Surrogate-model predictions

Calculations on a film of LaGa2(0001) on Sb2S3(100) with ML-predicted r2SCAN+rVV10 (remark: this method failed a lab check: work of separation) yield a work of separation W_sep of 2.45 J/m^2.
With ML-predicted r2SCAN+rVV10, we obtain for a film of tetragonal MoO2(100) on LaBi(100) a work of separation W_sep of 1.26 J/m^2.
With ML-predicted r2SCAN+rVV10, we obtain for Pm-3m RbHgF3(100) on F-43m InSb(110) a work of separation W_sep of 1.38 J/m^2.
Calculations on Pm-3m ScAl3(110) on Im-3m Ta(110) with ML-predicted r2SCAN+rVV10 yield a work of separation W_sep of 3.53 J/m^2.
With ML-predicted r2SCAN+rVV10, we obtain for a film of Ag3Sn(001) on Bi2Te2Se(0001) (remark: this method failed a lab check: work of separation) a work of separation W_sep of 0.45 J/m^2.
With ML-predicted r2SCAN+rVV10, we obtain for P6/mmm SrPd5(10-10) on P-3m1 Sb2Te(0001) a work of separation W_sep of 2.45 J/m^2.
With ML-predicted r2SCAN+rVV10, we obtain for a film of ScNi2(100) on SrMoO4(001) (remark: this method failed a lab check: work of separation) a work of separation W_sep of 1.46 J/m^2.
Calculations on Pm-3m MgAg(111) on Fm-3m Pt(111) with ML-predicted r2SCAN+rVV10 yield a work of separation W_sep of 3.34 J/m^2.